Neural-network predictions for known or invented materials (not calculations):

ML-r2SCAN+U run on LiFeSiO4 (Pc), at 300 K finished: lattice thermal conductivity κ_l in the absence of isotopic disorder = 8.2 W/(m K)
ML-r2SCAN+rVV10 with HSE06 band edges run on Sb(01-12)/Bi2Te3 monolayer junction (remark: this method failed a lab check) finished: n-type Schottky barrier height = -0.62 eV
ML-r2SCAN+rVV10 run on Ba2ZnBi3 (Pmm2), (111) facet finished: specific surface energy = 0.50 J/m²
ML-r2SCAN with HSE06's shift run on amorphous Si0.64B0.31Ca0.05O1.795 (remark: a learned potential made the glass; this method failed a lab check) finished: predicted Tauc gap = 7.68 eV
ML-r2SCAN+rVV10 run on amorphous Zr70Al18In12 oxide (remark: a learned potential made the glass) finished: density (d) = 5.32 g/cm^3
ML-r2SCANh run on BaZn3Ti4O12 (Im-3) (remark: without LO-TO splitting) finished: highest phonon wavenumber at q = 0 (without LO–TO splitting) = 750 cm-1
ML-hybrid DFT (HSE06) run on a-As6Sb22Te72 (remark: a learned potential made the glass) finished: predicted E_gap (excl. tail states) = 1.11 eV
ML-DFT (r2SCAN) run on HfTi3Zn3O11 (Pmn21) (remark: without LO-TO splitting) finished: highest phonon wavenumber at q = 0 (without LO–TO splitting) = 793 cm-1
ML-r2SCAN+rVV10 run on amorphous Ni–S (25 at.% Ni and 75 at.% S) (remark: a learned potential made the glass) finished: formation energy = -0.16 eV/atom
ML-r2SCAN+rVV10 run on amorphous Bi0.63Zr0.37O1.685 (remark: a learned potential made the glass) finished: density (d) = 7.41 g/cm^3
ML-hybrid DFT (HSE06) run on Cd4O(VO4)2 (Pnma) finished: predicted VBM–CBM gap = 3.85 eV
ML-r2SCAN+rVV10 with HSE06 band edges run on KF(100) (Fm-3m)/CaSnO3(001) (Pnma) heterojunction finished: E_v(film) - E_v(substrate) = -2.54 eV
ML-HSE06 with spin–orbit coupling run on InSb/In0.625Al0.1875Ga0.1875As on AlAs0.55Sb0.45(001) (remark: this method failed a lab check) finished: E_c(second layer) - E_c(first layer) = -0.24 eV
ML-r2SCAN+rVV10 with HSE06 band edges run on ThO2(111) (Fm-3m)/BaTe3(100) (P-421m) heterojunction finished: E_v(film) - E_v(substrate) = -1.77 eV
ML-DFT-PBEsol run on Ce3Ta2Sr4 (P63/mmc), (10-15) facet finished: work function Φ = 2.73 eV
ML-DFT (r2SCAN) run on crystalline HfV on an a-HfO2 substrate, with 7 interfacial O atoms per nm² (remark: a learned potential made the glass) finished: work of separation with slabs frozen at the interface geometry = 3.10 J/m²